At the ML-r2SCAN+rVV10 level, Ba2Sc3CdNi7 (C2/m) shows a predicted band-gap energy of 0.00 eV.